Rough figures, taken from calculations and perturbed at random

1. ferroelectric orthorhombic HfO2, N at a site normally held by O adjacent to Si substituting for Hf: approximate HSE06 binding energy of the complex formed via N_O(-1) + Si_Hf(0) → N_O–Si_Hf(-1) 0.21 eV